A fitted model's guesses for known or invented materials.

Within ML-r2SCAN+rVV10, CoZnPF (space group Amm2, orthorhombic) is found to have a bulk modulus K of 81 GPa.